Machine-learning estimates, not calculations

estimated r2SCAN+rVV10 gives cubic Mo(110)/orthorhombic FeAs2(010) (remark: this method failed a lab check: work of separation) a work of separation of 3.4 J/m².

estimated r2SCAN+rVV10 predicts that cubic Al(111)/cubic TmAu(111) has a work of separation of 2.43 J/m².

estimated r2SCAN+rVV10 predicts that Pnma IrGe(001) on Cm AlGa3N4(010) [wurtzite (11-20)] (remark: this method failed a lab check: work of separation) has a work of separation of 2.23 J/m².

estimated r2SCAN+rVV10 gives Pm-3m ScAl3(110) on Pmmn CuTe(001) a work of separation of 1.08 J/m².

estimated r2SCAN+rVV10 gives tetragonal K2MgH4(001)/tetragonal ZnSnAs2(110) a work of separation of 0.44 J/m².

estimated r2SCAN+rVV10 predicts that tetragonal MgGeP2(001)/orthorhombic MgB4(101) has a work of separation of 2.11 J/m².

estimated r2SCAN+rVV10 predicts that cubic BaO(100)/orthorhombic Bi2Al4O9(001) has a work of separation of 0.83 J/m².

estimated r2SCAN+rVV10 gives cubic ScPd3(111)/rhombohedral Sb2Te3(0001) (remark: this method failed a lab check: work of separation) a work of separation of 1.46 J/m².